# Properties predicted by machine learning for materials that may not exist (not simulated directly)

When Ba2CaZn15Te4P2 [Pm] is calculated with ML-DFT-r2SCAN, the incompressibility is 50.5 GPa.
When Ti4Mn6Al11Pd9 [C2] is calculated with ML-DFT-r2SCAN, the incompressibility is 128 GPa.